1. HfSi [P213]: ML-r2SCAN maximum phonon gap 74 1/cm
2. CdIn2Te4 [I-4]: ML-r2SCAN+rVV10 maximum phonon gap 14 1/cm
3. calcium chromite spinel: ML-r2SCAN maximum phonon gap 15 1/cm
4. CoMnScSbO₆ [R3, no. 146]: ML-r2SCAN maximum phonon gap 14 1/cm
5. sodium platinum rhodium oxide (NaPtRhO₄) [P2₁/c, no. 14]: ML-r2SCAN maximum phonon gap 37 1/cm
6. Sr₂Ca₂BiAsO [I4mm, no. 107]: ML-r2SCAN+rVV10 maximum phonon gap 10 1/cm
7. lanthanum aluminum zirconium sulfide (La₃AlZrS₇) [P2₁, no. 4]: ML-r2SCAN maximum phonon gap 47 1/cm
8. Sr-Ag-Ga compound SrAgGa₃ [Cmcm, no. 63]: ML-r2SCAN maximum phonon gap 2 1/cm
9. Cs₂ZrCl₄F₂ [C2/m, no. 12]: ML-r2SCAN maximum phonon gap 149 1/cm
10. YSnBTeSe₂O₂ [C2/m, no. 12]: ML-r2SCAN maximum phonon gap 440 1/cm
11. Ca-Pt-Pd compound CaPtPd₃ [I4mm, no. 107]: ML-r2SCAN maximum phonon gap 8 1/cm
12. CaCuZn2 [Cmcm]: ML-r2SCAN maximum phonon gap 2 1/cm
13. yttrium chromium nitride (YCr₃N₄) [P2/c, no. 13]: ML-r2SCAN maximum phonon gap 17 1/cm
14. LaInCO [R3̄m, no. 166]: ML-r2SCAN maximum phonon gap 19 1/cm
15. KZrP2N5 [P4bm]: ML-r2SCAN maximum phonon gap 116 1/cm
16. thallium(I) orthovanadate [Imm2, no. 44]: ML-r2SCAN maximum phonon gap 315 1/cm
17. LiYP₂O₇ [P2₁, no. 4]: ML-r2SCAN maximum phonon gap 183 1/cm
18. BaMn2In3Ge3Rh [P1]: ML-r2SCAN maximum phonon gap 7 1/cm
19. ordered In₂.₅Al₀.₅Re₂ [P4/m, no. 83]: ML-r2SCAN maximum phonon gap 29 1/cm
20. barium ruthenium oxide (Ba₃RuO₆) [R3̄, no. 148]: ML-r2SCAN maximum phonon gap 49 1/cm
21. Y-Pt-In compound YPt₅In₂ [Cm, no. 8]: ML-r2SCAN maximum phonon gap 5 1/cm
22. Ba-Mg-Ag compound BaMgAg [Pnma, no. 62]: ML-r2SCAN maximum phonon gap 19 1/cm
23. FeAs [P213]: ML-r2SCAN maximum phonon gap 2 1/cm
24. vanadium platinum arsenide (V₆PtAs) [Pm3̄, no. 200]: ML-r2SCAN maximum phonon gap 5 1/cm